Cu (111) bonded to LiCl (001) (rock salt structure) was studied in ML-r2SCAN+rVV10 with HSE06 band edges, where its electron barrier equals 4.09 eV.
Within ML-r2SCAN with HSE06 band edges, V_N in gallium(III) nitride [F-43m] (growth conditions most conducive to defect formation) (remark: further charges may be stable) is found to have a formation energy with Fermi level in mid gap of 1.49 eV.
2L-MgBr2 (SG 166) was studied in ML-r2SCAN+rVV10 (remark: this method failed a lab check), where its work of separation equals 0.175 J/m².
the AgSbO3/AgTaO3 heterojunction (substrate: PbSn0.5Ti0.5O3(001)) was studied in an ML model of a dielectric-dependent hybrid with spin–orbit coupling (remark: this method failed a lab check), where its hole barrier from the first layer into the second equals 0.06 eV.
The (110) surface plane of IrTiV2 [F-43m] was studied in ML-RPBE, where its adsorption energy of Cl by RPBE equals -2.23 eV.
Within ML-HSE, Fe_Li in Bi2Li4O7Sn [R-3] (remark: further charges may be stable) is found to have a transition level above valence band (+1/0) of 2.99 eV.
Within ML-r2SCAN+rVV10 with HSE06 band edges, monolayer PdS2 on ZrSiS (remark: this method failed a lab check) is found to have an electron barrier of 0.83 eV.
Within ML-r2SCAN+rVV10, glassy Ge10In17Se65Sn8 (remark: a learned potential made the glass) is found to have a formation energy of -0.36 eV/atom.
Sr3In3N5 [P-1] (at 300 K) was studied in ML-r²SCAN, where its isotopically pure lattice thermal conductivity equals 2.50 W/(m K).
hexagonal Re (10-11)/cubic CaS (100) was studied in ML-r2SCAN+rVV10 with HSE06 band edges (remark: this method failed a lab check), where its electron barrier equals 0.51 eV.
Within ML-HSE06 with spin–orbit coupling, In0.6875Ga0.3125As/In0.25Al0.75As0.25Sb0.75 on GaSb(110) (remark: this method failed a lab check) is found to have an electron barrier from the first layer into the second of 1.47 eV.
amorphous SiO2 covered by AuSi was studied in ML-r²SCAN (remark: a learned potential made the glass; this method failed a lab check), where its effective work function equals 4.33 eV.
Within ML-r²SCAN, ScRu/CdTe (001) is found to have an interface energy of -0.28 J/m².
Within ML-r²SCAN, largely disordered CaMo on amorphous ZrO2 (remark: a learned potential made the glass) is found to have a unrelaxed work of separation of 3.84 J/m².
C9H10N4Se2 [P-1] was studied in ML-r2SCAN+rVV10, where its formation energy equals 0.05 eV/atom.
Within ML-DD-RSH-CAM, As_Ag in AgAsCa [P6_3mc] (remark: further charges may be stable) is found to have a transition level above valence band (+1/0) of 0.05 eV.
Within ML-r2SCAN+rVV10 with HSE06 band edges, a VN (100) contact to ML PtSe2 (remark: this method failed a lab check) is found to have an electron barrier of 0.52 eV.
Within ML-r²SCAN, V_Ge^{0} in Al8BEr8Ge7 [Cm] (Ge-rich conditions) is found to have a formation energy of 1.48 eV.
Within ML-r²SCAN, amorphous Sc66Y34 oxynitride with 22% N (remark: a learned potential made the glass) is found to have a predicted gap with tail states of 2.96 eV.
Ru(0001) on WC-ended W2C(110) (ζ-Fe2N structure) was studied in ML-r2SCAN+rVV10 (remark: this method failed a lab check), where its work of separation equals 4.96 J/m².
amorphous HfSiO4 covered by Al3La was studied in ML-r²SCAN (remark: a learned potential made the glass), where its unrelaxed work of separation equals 1.65 J/m².
Within ML-r²SCAN, Au6In5Pd3Sr5 [P1] is found to have a resistivity at 300 K of 43.4 μΩ cm.
The (110) surface plane of Cu2GeLa2Ni16 [Pm-3m] was studied in ML-RPBE, where its adsorption energy of CO by RPBE equals -1.95 eV.
Within ML-r²SCAN, the (10-10) surface plane of AlPdY [P-62m] is found to have a work function of 3.18 eV.